# Values estimated by a neural network for materials that may not exist (not calculations)

| crystal | symmetry | case | functional | work function φ [eV] |
|---|---|---|---|---|
| Hf2ZnB | No. 63 | (001) surface plane | ML-DFT (r2SCAN) | 3.87 |
| Ti2TaGa2C2 | P-3m1 | (0001) surface | ML-DFT (r2SCAN) | 4.36 |